Values estimated by a neural network for known or invented materials (not calculations)

Q: What does ML-r2SCAN+rVV10 give for Cs2RbTlCl4 (P2/m)?
A: The E_f is -2.01 eV/atom.

Task: estimate the ML-r2SCAN+rVV10 result for BaAuSe3 (P21/m).
Answer: E_f -0.94 eV/atom